Learned estimates of DFT results for real and hypothetical materials (not first-principles results).

BiAuTe2 [I4/m] was studied in ML-r2SCAN+rVV10, where its shear modulus equals 10.4 GPa. Within ML-r²SCAN, Al2CaMg4Y [#38] is found to have a shear modulus of 31.7 GPa. Ti2Mn2V2PtRh [P4mm] was studied in ML-r²SCAN, where its shear modulus equals 74 GPa. AsSn2 [#194] was studied in ML-r2SCAN+rVV10, where its shear modulus equals 29.8 GPa.